Rough figures, taken from calculations and perturbed at random

[approximate hybrid DFT (HSE06)] ferroelectric orthorhombic hafnium oxide, (Sr(Hf)–F(O)) defect complex: complex binding energy (positive if bound) for neutral pair from neutral constituents = 5.36 eV